Output of a DFT surrogate for known or invented materials (not calculations):

When interstitial N in GaN (P63mc) is calculated with ML-HSE06 (remark: further charges may be stable), the E(0/−) - E_VBM is 2.5 eV. We ran ML-r2SCAN+rVV10 with HSE06 band edges on Amm2 BaTiO3(100) on Fm-3m AgCl(110) and found that its ΔEv (BaTiO3 relative to AgCl) is -1.3 eV. When Be on amorphous ZrO2 is calculated with ML-r2SCAN (remark: a learned potential made the glass), the unrelaxed Wad is 3.0 J/m2. We ran ML-HSEsol on Al6MoO12 (R-3, #148) (remark: without LO-TO splitting) and found that its highest optical phonon frequency at Γ is 917 cm-1.